compound  space group  system  functional  result
SiGe (Ge content 3.125%)/Ge, (001) orientation, at the in-plane lattice constant of Si₀.₃₇₅Ge₀.₆₂₅  -  -  ML-HSE06 + spin-orbit coupling  estimated band gap E_g of the second layer 0.70 eV
Ca2PtZn6  P-3m1  -  ML-r2SCAN  fraction of incident sunlight absorbed by an opaque specimen 25.6 %
TbPdGa  Pnma  -  ML-r2SCAN  Poisson ratio 0.386
monoclinic Si₃Ag₆Hg₃SeS₉O₂  Cm  -  ML-r2SCAN  magnitude of d_h 3.02 pC/N
orthorhombic VCa₃C₃  Cmcm  -  ML-HSE06  estimated E_gap with SO coupling 0.41 eV
Ag2CaSnSe4  I-4  neutral Ag vacancy  ML-r2SCAN+rVV10  ΔM_tot per vacancy 0.000 μ_B
rhombohedral Cu₃Zn₂Si  R-3m  -  ML-r2SCAN  elastic tensor component C33 245 GPa
Ti4Al5Ga4Sn5Pd2  P-43m  -  ML-r2SCAN  volume-normalized absorption cross section of a small nanosphere in water (700–1350 nm) 3.95 μm²/μm³
triclinic (C₁₂H₁₄Po₂)Br₂  P-1  -  ML-r2SCAN+rVV10 shifted to the HSE06 gap  α_dir(589 nm) 0.0 per μm
triclinic Ca₃Sr₃Si₂PF  P-1  -  ML-r2SCAN shifted to the HSE06 gap  direct optical absorption onset E_onset at 10 μm⁻¹ 1.65 eV
cubic In₄WZr₅  Pm-3m  -  ML-r2SCAN  imaginary part of the dielectric constant at a wavelength of 633 nm 22.6
triclinic InK₄O₃  P-1  -  ML-HSE06  estimated smallest valence-to-conduction band separation at the same k-point 2.62 eV
triclinic Fe₂Be₃O₈  P-1  -  ML-r2SCAN+U  Curie–Weiss temperature -148 K
BaPdGeO5  C2/c  -  ML-r2SCAN  estimated smallest valence-to-conduction band separation at the same k-point 0.22 eV
trigonal CoBaO₂  P3₁21  -  ML-r2SCAN+U and HSE06  lattice contribution to the static dielectric constant 9.2
tetragonal O₈Zn  I4/mmm  -  ML-r2SCAN  magnetization M 0.009 μB per atom
In2KAgF6  Fm-3m  -  ML-r2SCAN  vib. free energy (100 K) 24.4 meV per atom
hexagonal NiY₂Sb₂  P6₃/mmc  -  ML-r2SCAN+rVV10  R(650 nm) 43.8 %
monoclinic SrLiBO₃  P2₁/c  -  ML-r2SCAN  S-wave velocity V_S 3.31 km s⁻¹
Zr2TiFe3  P63/mmc  -  ML-r2SCAN  lowest volume plasmon energy E_p 13.6 eV
SrGaCuSi2  I-4m2  -  ML-r2SCAN  R(633 nm) 49.2 %
orthorhombic Ag₂LaAs₂O₄Te₂  Pmm2  -  ML-r2SCAN  absorptive part of the interband relative permittivity at 1 eV 2.13
tetragonal Ba₈Ge₃Sb₄P₉Au₁₆  P4₂/m  -  ML-r2SCAN  luminous transmittance of a 10 nm thick film 30.8 %
monoclinic AuLa₄SbS₂  P2/m  -  ML-r2SCAN+rVV10  absorptive part of the interband relative permittivity at 0.5 eV 43.6